BiSb₂Sc (P4/mmm, no. 123) by ML-r2SCAN+rVV10 => elastic constant (C66) 34.0 GPa
CaGaHf₂ (Imm2, no. 44) by ML-r2SCAN => elastic constant (C66) 52.5 GPa
Ac₂Cu₉Y₆Zn₁₅ (P4/mmm, no. 123) by ML-r2SCAN => elastic constant (C66) 40.2 GPa
Sn₂YZn (P2₁/m, no. 11) by ML-r2SCAN => elastic constant (C66) 37.0 GPa
In3ScN4 (Cm) by ML-r2SCAN => elastic constant (C66) 51.3 GPa
V2Rh3Si3 (Amm2) by ML-r2SCAN => elastic constant (C66) 103.6 GPa
Rb2FeP2O7 (P-421m) by ML-r2SCAN+U => elastic constant (C66) 32.2 GPa
FNNp₂ (P2/m, no. 10) by ML-r2SCAN => elastic constant (C66) 56.3 GPa
S₄TiZnZr (Imma, no. 74) by ML-r2SCAN => elastic constant (C66) 24.9 GPa
BBaIrLa (P4/nmm, no. 129) by ML-r2SCAN => elastic constant (C66) 38.6 GPa
ScTa₂Te₆Ti₃ (C2/m, no. 12) by ML-r2SCAN => elastic constant (C66) 56.3 GPa
AsBaRh₂Sn (I4mm, no. 107) by ML-r2SCAN => elastic constant (C66) 64.0 GPa